A fitted model's guesses for materials that may not exist (not simulated directly).

| crystal | theory | remark | W_sep [J m⁻²] |
|---|---|---|---|
| bilayer of AcTe2S | ML-r²SCAN+rVV10 | this method failed a lab check | 0.367 |
| bilayer of Nb2NiSe4 | ML-r²SCAN+rVV10 | this method failed a lab check | 0.377 |